Estimated by a model fitted to DFT

4H-carborundum, Ga-for-C substitution complexed with a vanadium-for-Si substitution by estimated HSE06 hybrid DFT (remark: shallow levels aren't counted) -> transition level ε(0/−1) measured from the VBM 2 eV
baddeleyite-type HfO2, Cu_i-Cu_i complex by ML-predicted HSE06 (remark: shallow levels aren't counted) -> transition level above valence band (+4/+3) 1.85 eV
alpha-Al2O3 [R-3c], nearest-neighbor pair of Se in place of one O atom and Mg substituting for Al by estimated HSE06 (remark: shallow levels aren't counted) -> +4/+2 level, VBM-referenced 0.51 eV
HfZrO4 [Pc], Sr_Hf substitution next to a Te atom occupying an O site, an ordered alloy by ML-HSE06 (remark: shallow levels aren't counted) -> +2/0 thermodynamic level (from VBM) 1.73 eV